Surrogate-model predictions

Cd(0001)/corundum-structured Al2O3(11−20); estimated r2SCAN+rVV10 (remark: this method failed a lab check: a work of adhesion's change between two substrates); work of separation: 0.52 J/m2
Pm-3m PdCu3(110) on Cmcm InBr(110); estimated r2SCAN+rVV10 (remark: this method failed a lab check: work of separation); work of separation: 1.47 J/m2
Nb3Al2C(110) (P4132) on a Pt2Si(112) (I4/mmm) substrate; estimated r2SCAN+rVV10; work of separation: 3.82 J/m2
HfIr3(100) (Pm-3m) on a Nd2O2Te(103) (I4/mmm) substrate; estimated r2SCAN+rVV10 (remark: this method failed a lab check: work of separation); work of separation: 2.18 J/m2
BaSnO3(110) (Pm-3m) on a RbDyS2(10-14) (R-3m) substrate; estimated r2SCAN+rVV10; work of separation: 0.96 J/m2
Ti5Te4(110) (I4/m) on a Cr2AlC(0001) (P63/mmc) substrate; estimated r2SCAN+rVV10; work of separation: 2.52 J/m2
Cmcm LaRh(010) on Fm-3m Cs2PtCl6(110); estimated r2SCAN+rVV10 (remark: this method failed a lab check: work of separation); work of separation: 1.3 J/m2
Fe2B(001) (I4/mcm) on an Yb3Si5(10-11) (P-62m) substrate; estimated r2SCAN+rVV10; work of separation: 3.15 J/m2
DyH2(111) (Fm-3m) on a CuAu(101) (P4/mmm) substrate; estimated r2SCAN+rVV10; work of separation: 2.24 J/m2
Ba3SiO5(001) (I4/mcm) on a CaPtO3(110) (Cmcm) substrate; estimated r2SCAN+rVV10; work of separation: 1.43 J/m2
Ti3AlN(110) (Pm-3m) on an Au(110) (Fm-3m) substrate; estimated r2SCAN+rVV10; work of separation: 5.05 J/m2
TaN(11-20) (P-6m2) on a Zr5Si3(0001) (P63/mcm) substrate; estimated r2SCAN+rVV10; work of separation: 3.33 J/m2
ScAl3(100) (Pm-3m) on a Rb2HgO2(001) (I4/mmm) substrate; estimated r2SCAN+rVV10 (remark: this method failed a lab check: work of separation); work of separation: 1.06 J/m2
Cmcm TiSi2(021) on Fm-3m RbI(110); estimated r2SCAN+rVV10 (remark: this method failed a lab check: work of separation); work of separation: 0.37 J/m2
Zr3Te(100) (I-4) on an YPt2(110) (Fd-3m) substrate; estimated r2SCAN+rVV10; work of separation: 3.24 J/m2
Fm-3m DyH2(110) on P63/mmc Dy(0001); estimated r2SCAN+rVV10; work of separation: 1.65 J/m2
Pm-3m Ba3SnO(100) on R-3m LiCoO2(10-14); estimated r2SCAN+rVV10 (remark: this method failed a lab check: work of separation); work of separation: 1.48 J/m2
NiB(010) (Cmcm) on a SiB3(010) (Imma) substrate; estimated r2SCAN+rVV10 (remark: this method failed a lab check: work of separation); work of separation: 2.69 J/m2
C2/m CuNbO3(110) on Pa-3 RuTe2(100); estimated r2SCAN+rVV10; work of separation: 0.93 J/m2
I4/mmm TaNi2(110) on Pm-3m TiIr3(100); estimated r2SCAN+rVV10; work of separation: 5.59 J/m2
In(101) on NbN(110) (rock salt structure); estimated r2SCAN+rVV10 (remark: this method has passed no lab check, and failed one on pairs that react); work of separation: 2.09 J/m2
BeTe(111)B (F-43m) on a ZrCl2(0001) (R3m) substrate; estimated r2SCAN+rVV10; work of separation: 0.17 J/m2
C2/m TaAs2(20-1) on Fm-3m Li2S(110); estimated r2SCAN+rVV10 (remark: this method failed a lab check: work of separation); work of separation: 0.57 J/m2
LaRu2(111) (Fd-3m) on a Mg2Sn(111) (Fm-3m) substrate; estimated r2SCAN+rVV10 (remark: this method failed a lab check: work of separation); work of separation: 2.06 J/m2
FeRh(100) (Pm-3m) on a Ba2MgWO6(100) (Fm-3m) substrate; estimated r2SCAN+rVV10 (remark: this method failed a lab check: work of separation); work of separation: 3.7 J/m2
BaTe(100) (Fm-3m) on a Ba3GeO(010) (Pnma) substrate; estimated r2SCAN+rVV10; work of separation: 0.6 J/m2
ZrRh3(110) (Pm-3m) on a SrTa2O6(100) (Pnma) substrate; estimated r2SCAN+rVV10 (remark: this method failed a lab check: work of separation); work of separation: 1.98 J/m2
TmAu(110) (Pm-3m) on a LiPb(11-20) (R-3m) substrate; estimated r2SCAN+rVV10; work of separation: 1.71 J/m2
NbTe4(100) (P4/mcc) on an AgAlTe2(101) (I-42d) substrate; estimated r2SCAN+rVV10 (remark: this method failed a lab check: work of separation); work of separation: 0.32 J/m2
Ccce AuSn4(001) on Cmcm CsCuO(110); estimated r2SCAN+rVV10 (remark: this method failed a lab check: work of separation); work of separation: 0.41 J/m2
PtO2(010) (Pnnm) on a BN(110) (F-43m) substrate; estimated r2SCAN+rVV10; work of separation: 2.2 J/m2
Fm-3m SrO(100) on Fm-3m PbS(100); estimated r2SCAN+rVV10; work of separation: 0.58 J/m2